Estimates for ideal, clean interfaces

Within ML-predicted r²SCAN+rVV10, LiBr(110) [Fm-3m] with a ScRh3(111) [Pm-3m] overlayer (remark: this method failed a lab check: work of separation) is found to have a work of separation of 0.79 J/m².